Approximate values: calculated results with some random noise added.

The short answer is that the approximate HSE06 + SOC conduction band offset Ec(InAs₀.₇₅P₀.₂₅) − Ec(In₀.₉₃₇₅Al₀.₀₆₂₅As₀.₈₇₅P₀.₁₂₅) for the In₀.₉₃₇₅Al₀.₀₆₂₅As₀.₈₇₅P₀.₁₂₅/InAsP (P content 25%) interface (substrate: InAs₀.₇₅P₀.₂₅(001)) is about -0.21 eV.
We report the approximate HSE ΔEm for 3D migration for vacancy-mediated Ge diffusion on the Sc sublattice in Sc₂O₃ (Ia3̄, bixbyite, -2 charge state) as about 1.87 eV.
Note on the Vac_In–C_P complex in InP (remark: C_P–v_In(+3) can rearrange into a lower defect; C_P–v_In(+1) can rearrange into a lower defect; C_P–v_In can rearrange into a lower defect): (3+/1+) thermodynamic transition level above the valence band edge with approximate HSE is 0.07 eV.
The highest solute-jump saddle-point energy Esp that approximate r²SCAN assigns to Al migration by the vacancy mechanism in MgO (Fm-3m, rock-salt, on Mg's site, paired with a vacancy of Mg, charge -1) is about 2.45 eV.
System: Bi substituting for As at the In₀.₅Al₀.₅As/In₀.₅Ga₀.₅As(001) heterointerface (incorporated dose: 1.44x10^14 at/cm2); functional: approximate HSE; relative energy (As site in bulk-like In₀.₅Al₀.₅As vs. main interface site): about 0.20 eV.
